Neural-network predictions for possibly hypothetical materials

We ran ML-HSE on a vacant Br site (VBr) in Br4 Cs2 O2 Os1 [#139] (remark: further charges may be stable) and found that its (0/−1) CTL above the VBM is 2.67 eV.